Surrogate-model predictions for known or invented materials (not first-principles results).

[ML-r2SCAN with HSE06 band edges] Sn4As3–cadmium sulfide (0001) interface (remark: this method failed a lab check): n-type Schottky barrier height = 0.17 eV
[ML-r2SCAN with HSE06 band edges] yttrium antimonide–silicon(111) interface, with interfacial S (remark: this method failed a lab check): n-type Schottky barrier height = 0.44 eV
[ML-r2SCAN with HSE06 band edges] HfGe–InGaP2(001) interface (remark: this method failed a lab check): n-type Schottky barrier height = 0.77 eV
[ML-r2SCAN with HSE06 band edges] ErPt3–aluminum nitride (000-1) interface (remark: this method failed a lab check; 4f levels left out): n-type Schottky barrier height = 3.08 eV
[ML-r2SCAN with HSE06 band edges] Sc5Si3–InGaP2(001) interface (remark: this method failed a lab check): n-type Schottky barrier height = 0.64 eV
[ML-r2SCAN with HSE06 band edges] Hf5Si3–silicon(110) interface, with interfacial As (remark: this method failed a lab check): n-type Schottky barrier height = 0.31 eV
[ML-r2SCAN with HSE06 band edges] YZn–gallium nitride (0001) interface (remark: this method failed a lab check): n-type Schottky barrier height = 0.82 eV
[ML-r2SCAN with HSE06 band edges] Sc3In–aluminum nitride (10-10) interface (remark: this method failed a lab check): n-type Schottky barrier height = 2.37 eV
[ML-r2SCAN with HSE06 band edges] cobalt disilicide–AlGaN2(000-1) interface (remark: this method failed a lab check): n-type Schottky barrier height = 0.74 eV
[ML-r2SCAN with HSE06 band edges] Mo3Ga–4H-SiC(0001) interface (remark: this method failed a lab check): n-type Schottky barrier height = 1.09 eV
[ML-r2SCAN with HSE06 band edges] WIr3–silicon(001) interface, with interfacial Au (remark: this method failed a lab check): n-type Schottky barrier height = 0.67 eV
[ML-r2SCAN with HSE06 band edges] V3Rh on SiGe(110) (remark: this method failed a lab check): n-type Schottky barrier height = 0.70 eV
[ML-r2SCAN with HSE06 band edges] Zr3Au on 3C-SiC(001) (remark: this method failed a lab check): n-type Schottky barrier height = 0.30 eV
[ML-r2SCAN with HSE06 band edges] Ta2Co on Si(111) (remark: this method failed a lab check): n-type Schottky barrier height = 0.52 eV
[ML-r2SCAN with HSE06 band edges] Ru2Si on β-Ga2O3(100) (remark: this method failed a lab check): n-type Schottky barrier height = 0.42 eV
[ML-r2SCAN with HSE06 band edges] Zr2Ag–silicon(110) interface, with interfacial S (remark: this method failed a lab check): n-type Schottky barrier height = 0.36 eV
[ML-r2SCAN with HSE06 band edges] VZn3–O-terminated diamond(111) interface (remark: this method failed a lab check): n-type Schottky barrier height = 3.62 eV
[ML-r2SCAN with HSE06 band edges] LuSi on ZnTe(110) (remark: this method failed a lab check): n-type Schottky barrier height = 0.84 eV
[ML-r2SCAN with HSE06 band edges] TaIr on c-BN(001) (remark: this method failed a lab check): n-type Schottky barrier height = 3.33 eV
[ML-r2SCAN with HSE06 band edges] Pd2As–gallium phosphide (110) interface (remark: this method failed a lab check): n-type Schottky barrier height = 1.37 eV
[ML-r2SCAN with HSE06 band edges] vanadium digermanide–silicon(111) interface, with interfacial N (remark: this method failed a lab check): n-type Schottky barrier height = 0.51 eV
[ML-r2SCAN with HSE06 band edges] TaMoN–AlGaAs2(110) interface (remark: this method failed a lab check): n-type Schottky barrier height = 0.87 eV
[ML-r2SCAN with HSE06 band edges] palladium–diamond(110) interface (remark: this method failed a lab check): n-type Schottky barrier height = 3.97 eV
[ML-r2SCAN with HSE06 band edges] ScIr–zinc telluride (110) interface (remark: this method failed a lab check): n-type Schottky barrier height = 0.89 eV